crystal & space group & case & method & remark & result \\
\hline
Ca5Sn15Sb12 & P63/mcm & - & ML-r²SCAN & - & plasma frequency 1.9 eV \\
Ge2 Hf7 K4 O22 Th1 & No. 111 & (001) surface & ML-r²SCAN & - & surface energy 1.0 J/m² \\
Bi(0001)/LaPO$_4$(001) interface & - & - & ML-r²SCAN+rVV10 with HSE06 band edges & - & electron barrier 3.2 eV \\
NiSeO4 & Pmn21 & (110) surface & ML-r²SCAN+U & - & surface energy 0.6 J/m² \\
Fe5 P3 Th1 & No. 62 & - & ML-r²SCAN & - & resistivity at 300 K 124 μΩ cm \\
Ca1 K4 Np3 O12 & No. 229 & - & ML-HSE06 & - & predicted band gap 3.6 eV \\
Pt2Se3 & C2/m & (001) surface & ML-RPBE & - & adsorption energy of H by RPBE 0.4 eV \\
Hg7BeTe8 & F-43m & Fe on Be's site & an ML model of the study of a defect (r²SCAN+rVV10, against HSE06's band edges) & further charges may be stable & defect's formation energy in mid-gap, under the growth that favours it 0.2 eV \\